Surrogate-model predictions

surrogate HSE06 predicts that interstitial Cu next to interstitial Cu in monoclinic HfO2 (P21/c) has a binding energy (Fermi level at the conduction band's bottom) of 0.46 eV.